Crystal, Space group, Case, Theory, Remark, Result
amorphous Se₅₄Ge₂₂Sb₁₃Te₁₁, -, -, ML-r²SCAN+rVV10, a learned potential made the glass, E 17 GPa
Hf-Re-Co compound Hf₅Re₄Co, #123, -, ML-r²SCAN, -, plasma frequency 5.3 eV
K(110) deposited on HfGeO₄(001), -, -, ML-r²SCAN+rVV10, this method failed a lab check, W_sep 0.7 J m-2
barium silver oxide Ba₂Ag₂O₃, #12, (1 0 -1) facet, ML-RPBE, -, adsorption energy of CH₃ calculated with the RPBE functional 1.2 eV
Li₈As₂Te, #166, calculated at 300 K, ML-r²SCAN+rVV10, -, isotopically pure κ_ph 2.3 W m-1 K-1
CuMoO3, Pm-3m, "neutral O vacancy, O-rich", ML-r²SCAN, -, formation energy 3.8 eV
AlGaN₂(000-1) contacted by BeAu, -, -, ML-r²SCAN, -, areal energy density of the interface 0.1 J m-2
zinc pyrophosphate, #12, -, ML-HSE, -, estimated band gap 6.0 eV
alumotantite (aluminum tantalate), -, Cr_Al defect, "an ML model of the study of a defect (r²SCAN, against HSE06's band edges)", further charges may be stable, "E_form (mid-gap Fermi level, growth conditions favoring the defect) 0.0 eV"
Mg₁₆Ti₁₂Zn₄Ag₂Sn₃Ru₁₅, #164, -, ML-r²SCAN, -, estimated band gap 0.0 eV
HfIr3Al2, P4/mmm, -, ML-r²SCAN, -, incompressibility 241 GPa
amorphous Ni62Al38 oxide, -, -, ML-r²SCAN+rVV10, a learned potential made the glass, E_form -2.3 eV per atom